{"formula": "PdCo3", "sg": "Pm-3m", "xc": "ML-r2SCAN, quasi-harmonic to first order", "mean linear thermal expansion coefficient at room temperature from r2SCAN [ppm/K]": 12.4}
{"formula": "Sn3VO5", "sg": "P4mm", "xc": "ML-r2SCAN+U", "G-modulus [GPa]": 31.9}
{"formula": "a-SiO₂/a-HfO₂ heterostructure with a ternary oxide interlayer of 75 cation% Y and 25 cation% Ta", "xc": "ML-r2SCAN meta-GGA", "remark": "a learned potential made the glass; this method failed a lab check; the HfO2 is largely crystalline", "change in threshold voltage [V]": -0.284}
{"formula": "amorphous Cu68Si32 oxide", "xc": "ML-r2SCAN meta-GGA", "remark": "a learned potential made the glass", "static dielectric constant ε0": 8.9}
{"formula": "orthorhombic Ga₄Ag", "sg": "Cmcm", "case": "Ag_Ga + Ga_Ag antisite pair, charge: 0", "xc": "ML-r2SCAN meta-GGA", "energy required to interchange two atoms on nearby lattice sites [eV]": 0.01}
{"formula": "tetragonal MoScAs", "sg": "I4/mmm", "xc": "ML-r2SCAN meta-GGA", "bulk elastic modulus [GPa]": 138}
{"formula": "Sr4MnO5", "sg": "I4/m", "case": "(001) surface", "xc": "ML-r2SCAN+U", "ionization potential (IP) [eV]": 3.06}
{"formula": "Ti8H6Pb2O21", "sg": "C2/c", "xc": "ML-r2SCAN+rVV10", "enthalpy of formation [eV atom⁻¹]": -2.55}
{"formula": "SrPd3Zn2", "sg": "P6/mmm", "xc": "ML-r2SCAN meta-GGA", "G-modulus [GPa]": 50}
{"formula": "monoclinic ZrNi₃O₅", "sg": "P2₁/c", "xc": "ML-HSE06, on the structure from r2SCAN+U", "ion-clamped dielectric constant": 4.61}
{"formula": "monoclinic FeMgCu₂Se₂S₂", "sg": "C2", "xc": "ML-r2SCANh", "remark": "without LO-TO splitting", "top zone-centre optical mode [cm-1]": 345}
{"formula": "amorphous Ge53Se47", "xc": "ML-HSE06 hybrid DFT", "remark": "a learned potential made the glass", "predicted band gap excluding tail states [eV]": 1.73}
{"formula": "tetragonal MoCoO₄Cl", "sg": "P4/nmm", "xc": "ML-r2SCAN+U+rVV10", "enthalpy of formation [eV atom⁻¹]": -1.44}
{"formula": "tetragonal Si₃GePd₆Se₁₂S₂", "sg": "I4/m", "case": "(3 1 0) facet, from the bulk band edges", "xc": "ML-HSE06 hybrid DFT", "ionization potential (IP) [eV]": 6.31}
{"formula": "tetragonal Pd₁₅Au₄Y", "sg": "P4/mmm", "case": "(1 1 5) facet", "xc": "ML-r2SCAN meta-GGA", "WF [eV]": 4.89}
{"formula": "SiGe (001)/Y₅Si₃ interface", "xc": "ML-r2SCAN meta-GGA", "interface energy per unit area [J/m²]": 0.11}